Estimates from a network trained on simulations:

CaZnPF [P4/nmm, #129], for T = 300 K / ML-r²SCAN / isotopically pure lattice thermal conductivity: 5.2 W/(m K)
Na₂ZnLa₂O₅ [C2/c, #15], for T = 300 K / ML-r²SCAN / isotopically pure lattice thermal conductivity: 2.05 W/(m K)
Cu2CdGeTeS3 [Cm] / ML-r²SCAN / mean lattice thermal conductivity with one isotope of each element at 300 K by the Boltzmann equation in r2SCAN: 3.8 W/(m K)
Ni₃Mo₂WO₁₂ [Cmcm, #63], for T = 300 K / ML-r²SCAN+U+rVV10 / isotopically pure lattice thermal conductivity: 4.0 W/(m K)
W₂TeSe₃ [P6̄m2, #187], for T = 300 K / ML-r²SCAN+rVV10 / isotopically pure lattice thermal conductivity: 35 W/(m K)
MgZn₂Se₂S [C2/c, #15], temperature: 300 / ML-r²SCAN+rVV10 / mean lattice thermal conductivity with one isotope of each element at 300 K by the Boltzmann equation in r2SCAN: 8.9 W/(m K)
TlNdSe₂ [R3̄m, #166], for T = 300 K / ML-r²SCAN+rVV10 / isotopically pure lattice thermal conductivity: 1.48 W/(m K)
Ca3As2 [Pnma], temperature: 300 / ML-r²SCAN / mean lattice thermal conductivity with one isotope of each element at 300 K by the Boltzmann equation in r2SCAN: 2.11 W/(m K)
BaGa₂Te₄ [Cccm, #66], for T = 300 K / ML-r²SCAN+rVV10 / isotopically pure lattice thermal conductivity: 1.84 W/(m K)
TeS₂O₉ [R3̄m, #166] / ML-r²SCAN+rVV10 / mean lattice thermal conductivity with one isotope of each element at 300 K by the Boltzmann equation in r2SCAN: 2.15 W/(m K)
Ca2SiO4 [Pnma], at 300 K / ML-r²SCAN / isotopically pure lattice thermal conductivity: 7.4 W/(m K)
EuSiHIO₃ [Imma, #74], for T = 300 K / ML-r²SCAN / isotopically pure lattice thermal conductivity: 1.76 W/(m K)
BaVSe4 [Pna21] / ML-r²SCAN+rVV10 / mean lattice thermal conductivity with one isotope of each element at 300 K by the Boltzmann equation in r2SCAN: 0.69 W/(m K)
Mg₄ZrTi₃N₈ [P2₁/c, #14], temperature: 300 / ML-r²SCAN / mean lattice thermal conductivity with one isotope of each element at 300 K by the Boltzmann equation in r2SCAN: 5.8 W/(m K)
NaCuAs₂ [Pna2₁, #33], temperature: 300 / ML-r²SCAN / mean lattice thermal conductivity with one isotope of each element at 300 K by the Boltzmann equation in r2SCAN: 1.36 W/(m K)
MnZrSe₃ [P2₁2₁2₁, #19] / ML-r²SCAN+rVV10 / mean lattice thermal conductivity with one isotope of each element at 300 K by the Boltzmann equation in r2SCAN: 1.26 W/(m K)